# Surrogate-model predictions for possibly hypothetical materials (not first-principles results)

CaTi2SnO6 [Pmn21] / ML-r²SCAN / ion-clamped dielectric constant (r²SCAN) 6.36
Sb₃Pd deposited on a-HfO₂ / ML-r²SCAN (remark: a learned potential made the glass) / unrelaxed interfacial separation energy per unit area 0.24 J m⁻²
Ba₂OSe [#59] / ML-r²SCAN / isotropic average of the lattice thermal conductivity tensor at 300 K without isotopic disorder (phonon Boltzmann equation, r2SCAN meta-GGA) 2.08 W m⁻¹ K⁻¹
Li₃NbO₄(100)/tetragonal GeO₂(100) junction / ML-r²SCAN+rVV10 with HSE06 band edges / valence-band edge of Li₃NbO₄ above that of GeO₂ 0.48 eV